cubic Ti6ZnBi (space group Pm-3, #200) was studied in ML-PBEsol, where its E-modulus equals 138 GPa.